{"compound": "non-crystalline TiO2–HfO2–ZnO (34 mol% TiO2, 33 mol% HfO2, 33 mol% ZnO)", "method": "ML-r2SCAN", "remark": "a learned potential made the glass", "total dielectric constant (electronic + ionic)": 21}
{"compound": "non-crystalline Ge0.64Ti0.2Ca0.16O1.65N0.12", "method": "ML-r2SCAN", "remark": "a learned potential made the glass", "total dielectric constant (electronic + ionic)": 11}
{"compound": "amorphous Zr86Ta14 oxide", "method": "ML-r2SCAN", "remark": "a learned potential made the glass", "total dielectric constant (electronic + ionic)": 24}
{"compound": "non-crystalline SiO2–Al2O3 (84.4 mol% SiO2, 15.6 mol% Al2O3)", "method": "ML-r2SCAN", "remark": "a learned potential made the glass", "total dielectric constant (electronic + ionic)": 4.5}
{"compound": "non-crystalline La2O3–SiO2 (63.9 mol% La2O3, 36.1 mol% SiO2)", "method": "ML-r2SCAN", "remark": "a learned potential made the glass", "total dielectric constant (electronic + ionic)": 21}
{"compound": "non-crystalline ZnO–In2O3–Ga2O3–ZrO2 (55.2 mol% ZnO, 23.4 mol% In2O3, 14.5 mol% Ga2O3, 6.9 mol% ZrO2)", "method": "ML-r2SCAN", "remark": "a learned potential made the glass", "total dielectric constant (electronic + ionic)": 15}
{"compound": "non-crystalline Si47P53 (at.%)", "method": "ML-r2SCAN", "remark": "a learned potential made the glass", "total dielectric constant (electronic + ionic)": 12}
{"compound": "amorphous W55Zn45 oxide", "method": "ML-r2SCAN", "remark": "a learned potential made the glass", "total dielectric constant (electronic + ionic)": 11}
{"compound": "non-crystalline Nb2O5–Ga2O3–Ta2O5–GeO2 (30.1 mol% Nb2O5, 29.2 mol% Ga2O3, 17.7 mol% Ta2O5, 23 mol% GeO2)", "method": "ML-r2SCAN", "remark": "a learned potential made the glass", "total dielectric constant (electronic + ionic)": 14}
{"compound": "amorphous Zr90Sc10 oxide", "method": "ML-r2SCAN", "remark": "a learned potential made the glass", "total dielectric constant (electronic + ionic)": 24}
{"compound": "non-crystalline SiO2–Sc2O3–Al2O3–Ta2O5 (52.9 mol% SiO2, 23.5 mol% Sc2O3, 16.2 mol% Al2O3, 7.4 mol% Ta2O5)", "method": "ML-r2SCAN", "remark": "a learned potential made the glass", "total dielectric constant (electronic + ionic)": 10}
{"compound": "non-crystalline Si0.78B0.22O1.67N0.15", "method": "ML-r2SCAN", "remark": "a learned potential made the glass", "total dielectric constant (electronic + ionic)": 3.9}
{"compound": "non-crystalline Si0.58B0.42O1.66N0.09", "method": "ML-r2SCAN", "remark": "a learned potential made the glass", "total dielectric constant (electronic + ionic)": 3.7}
{"compound": "amorphous Si94Ba6 oxynitride with 77% N", "method": "ML-r2SCAN", "remark": "a learned potential made the glass", "total dielectric constant (electronic + ionic)": 8}
{"compound": "amorphous Ta69N31 oxide", "method": "ML-r2SCAN", "remark": "a learned potential made the glass", "total dielectric constant (electronic + ionic)": 19}
{"compound": "non-crystalline Ge19Sb33Se48 (at.%)", "method": "ML-r2SCAN", "remark": "a learned potential made the glass", "total dielectric constant (electronic + ionic)": 24}
{"compound": "amorphous Lu63Hf34Na3 oxide", "method": "ML-r2SCAN", "remark": "a learned potential made the glass", "total dielectric constant (electronic + ionic)": 16}
{"compound": "non-crystalline HfO2–La2O3–ZrO2 (45.5 mol% HfO2, 19.8 mol% La2O3, 34.7 mol% ZrO2)", "method": "ML-r2SCAN", "remark": "a learned potential made the glass", "total dielectric constant (electronic + ionic)": 23}
{"compound": "non-crystalline Ta57Te24S19 (at.%)", "method": "ML-r2SCAN", "remark": "a learned potential made the glass", "total dielectric constant (electronic + ionic)": 19}
{"compound": "non-crystalline P2O5–Y2O3 (82 mol% P2O5, 18 mol% Y2O3)", "method": "ML-r2SCAN", "remark": "a learned potential made the glass", "total dielectric constant (electronic + ionic)": 5.9}
{"compound": "non-crystalline HfO2–Al2O3 (67.5 mol% HfO2, 32.5 mol% Al2O3)", "method": "ML-r2SCAN", "remark": "a learned potential made the glass", "total dielectric constant (electronic + ionic)": 14}
{"compound": "amorphous Si56La24Y20 oxynitride with 38% N", "method": "ML-r2SCAN", "remark": "a learned potential made the glass", "total dielectric constant (electronic + ionic)": 15}
{"compound": "a-Zn57Ti35Ga8 (at.%)", "method": "ML-r2SCAN", "remark": "a learned potential made the glass", "total dielectric constant (electronic + ionic)": 17}
{"compound": "amorphous Nb46Si24S30", "method": "ML-r2SCAN", "remark": "a learned potential made the glass", "total dielectric constant (electronic + ionic)": 18}
{"compound": "non-crystalline Ta2O5–Lu2O3 (68 mol% Ta2O5, 32 mol% Lu2O3)", "method": "ML-r2SCAN", "remark": "a learned potential made the glass", "total dielectric constant (electronic + ionic)": 17}
{"compound": "non-crystalline In2O3–Bi2O3–B2O3–MgO (36.6 mol% In2O3, 29.5 mol% Bi2O3, 12.5 mol% B2O3, 21.4 mol% MgO)", "method": "ML-r2SCAN", "remark": "a learned potential made the glass", "total dielectric constant (electronic + ionic)": 18}
{"compound": "amorphous Ta74Se22P4 oxide", "method": "ML-r2SCAN", "remark": "a learned potential made the glass", "total dielectric constant (electronic + ionic)": 17}
{"compound": "non-crystalline SnO2–B2O3–Ta2O5–Al2O3 (62.1 mol% SnO2, 16.6 mol% B2O3, 11.7 mol% Ta2O5, 9.7 mol% Al2O3)", "method": "ML-r2SCAN", "remark": "a learned potential made the glass", "total dielectric constant (electronic + ionic)": 12}
{"compound": "non-crystalline Al2O3–SiO2–GeO2 (72.4 mol% Al2O3, 19 mol% SiO2, 8.6 mol% GeO2)", "method": "ML-r2SCAN", "remark": "a learned potential made the glass", "total dielectric constant (electronic + ionic)": 8}
{"compound": "non-crystalline Ta0.9Al0.1O0.23N1.44", "method": "ML-r2SCAN", "remark": "a learned potential made the glass", "total dielectric constant (electronic + ionic)": 24}
{"compound": "non-crystalline SiO2–CaO–ZrO2–B2O3 (58 mol% SiO2, 23.8 mol% CaO, 14.5 mol% ZrO2, 3.6 mol% B2O3)", "method": "ML-r2SCAN", "remark": "a learned potential made the glass", "total dielectric constant (electronic + ionic)": 8}
{"compound": "non-crystalline Si59P41 (at.%, density 2.469 g/cm³)", "method": "ML-r2SCAN", "remark": "a learned potential made the glass", "total dielectric constant (electronic + ionic)": 17}